Neural-network predictions for possibly hypothetical materials:

Q: What does ML-DFT-r2SCAN give for the (101̄0) surface of Al₃Zn₆Ag₅ in P6₃/m?
A: The work function is 4.39 eV.

Q: What does ML-r2SCAN+rVV10 with HSE06 band edges give for a film of cubic Nb₃Pt(110) on antifluorite sodium oxide (110) (remark: this method failed a lab check)?
A: The electron barrier is 0.12 eV.

Task: estimate the ML-DFT-r2SCAN result for the (112) surface of Na₂Rh₂GeSe₆ in C2/m.
Answer: surface energy 0.47 J/m²

Task: estimate the ML-r2SCAN+rVV10 result for amorphous Ni33W28Zr22Pb17 oxide (remark: a learned potential made the glass).
Answer: Young's modulus 60 GPa

Task: estimate the ML-DFT-r2SCAN result for Ra₃Ge₂B₆O₁₆ in P1̄.
Answer: mean lattice thermal conductivity with one isotope of each element at 300 K by the Boltzmann equation in r2SCAN 1.87 W/(m K)

Q: What does ML-DFT-r2SCAN give for BaLaPdGa in Amm2?
A: The bulk modulus is 37.4 GPa.

Q: What does ML-DFT-HSE06 give for the (11̄1) surface of C₁₀H₁₂O₃N₂ in P1 (from the bulk band edges)?
A: The ionization potential is 6.32 eV.

Q: What does ML-DFT-r2SCAN give for the (101) surface of ScHf₂Sb in P4₂/mmc?
A: The work function is 3.50 eV.

Task: estimate the ML-PBEsol+U result for Cu₃ZnW₄O₁₆ in P1.
Answer: electronic permittivity 5.90

Q: What does ML-DFT-r2SCAN give for Zr₅Mn₄Ga in P4/mmm?
A: The formation energy is -0.13 eV per atom.

Task: estimate the ML-r2SCAN+rVV10 on a learned potential's paths result for Teᵢ diffusion in BeCdTe₂ in P4̄m2 (path: the easiest).
Answer: migration barrier 0.14 eV

Task: estimate the ML-DFT-PBEsol result for BaAc₃YNiS₄ in Cmcm.
Answer: bulk modulus 66 GPa

Q: What does an ML model of a dielectric-dependent hybrid+SOC give for β-Al0.5In0.25Ga1.25O3/β-AlIn0.25Ga0.75O3 on β-Ga2O3(010) (remark: this method failed a lab check)?
A: The electron barrier from the first layer into the second is 0.40 eV.

Q: What does ML-r2SCAN with HSE06 band edges give for zinc oxide (0001) covered by iridium (remark: this method failed a lab check)?
A: The electron barrier is 1.10 eV.

Q: What does ML-DFT-r2SCAN give for Mg2Au2Bi in P4/mbm?
A: The plasma frequency is 6.78 eV.

Q: What does ML-DFT-r2SCAN give for the (20-1) surface of Ba2La2Ni3C5 in C2/m?
A: The work function is 2.52 eV.

Task: estimate the ML-r2SCAN+rVV10 with HSE06 band edges result for cubic sodium bromide (100) grown on tetragonal CdZnTe₂(100) [zincblende (110)], fit 2.
Answer: valence offset (film less substrate) -2.09 eV

Q: What does ML-r2SCAN+rVV10 with HSE06 band edges give for a film of cubic neodymium monoselenide (100) on orthorhombic yttrium orthoaluminate (100) (remark: this method failed a lab check; 4f levels left out)?
A: The electron barrier is 2.17 eV.

Task: estimate the ML-DFT-r2SCAN result for Ba₂SrSeO₆ in Pm.
Answer: formation energy -2.31 eV per atom

Task: estimate the ML-DFT-r2SCAN result for Li₄MgIr₃O₈ in R3̄m.
Answer: predicted band gap 0.00 eV

Q: What does ML-HSE06+SOC give for the AlP₀.₈₁₂₅As₀.₁₈₇₅/Ga₀.₆₈₇₅Al₀.₃₁₂₅As interface (substrate: GaAs₀.₁₂₅P₀.₈₇₅(001)) (remark: this method failed a lab check)?
A: The electron barrier from the first layer into the second is 0.52 eV.

Task: estimate the ML-r2SCAN with HSE06 band edges result for cadmium sulfide (101̄0) covered by YGe (remark: this method failed a lab check).
Answer: electron barrier -0.11 eV

Task: estimate the ML-DFT-r2SCAN result for the (103) surface of OsSc2 in Immm.
Answer: work function 3.33 eV

Q: What does ML-DFT-HSE06 give for As vacancy in SrLaAsSe in R3m (remark: further charges may be stable)?
A: The transition level above valence band (+1/0) is 1.39 eV.